Estimated by a model fitted to DFT

compound; theory; remark; ideal work of separation [J/m2]
film of LaOS (201) on KHoS2 (10-14); ML-estimated r2SCAN+rVV10; -; 0.76
film of SrMg (100) on NaInSe2 (01-12); ML-estimated r2SCAN+rVV10; this method failed a lab check: work of separation; 2.14
film of CuInSe2 (101) on ScNiSb (110); ML-estimated r2SCAN+rVV10; -; 1.3
film of TiIr3 (100) on Cu2ZnGeSe4 (001); ML-estimated r2SCAN+rVV10; this method failed a lab check: work of separation; 2.63
film of MgAu (111) on Te2O5 (100); ML-estimated r2SCAN+rVV10; this method failed a lab check: work of separation; 3.26
Zn (0001)/Al2SiO5 (101) interface; ML-estimated r2SCAN+rVV10; this method failed a lab check: a work of adhesion's change between two substrates; 0.34
film of TaSi2 (10-10) on ZnAl2O4 (110); ML-estimated r2SCAN+rVV10; this method failed a lab check: work of separation; 2
film of trigonal SiO2 (10-10) on K2Se (110); ML-estimated r2SCAN+rVV10; -; 1.36